Estimated by a model fitted to DFT

Compound & Symmetry & System & Method & Remark & Result \\
\hline
monoclinic HfO2 & - & Cd_Hf-F_O complex & ML-predicted HSE06 & - & binding energy for Cd_Hf(0) + F_O(+1) → Cd_Hf–F_O(+1) 0.45 eV \\
rutile GeO2 & - & complex of Be at a Ge site and the O vacancy & surrogate HSE06 & shallow levels aren't counted & transition level above valence band (+2/+1) 0.3 eV \\
WSe2 & P63/mmc & Sn interstitial in the 0 charge state, bulk 2H & ML-estimated r2SCAN & - & rate-limiting migration barrier 1.09 eV \\
GaN & P63mc & Te migration by the vacancy mechanism, wurtzite, on N's site, paired with a vacancy of N, charge 0 & surrogate r2SCAN & - & activation energy for migration 4.5 eV \\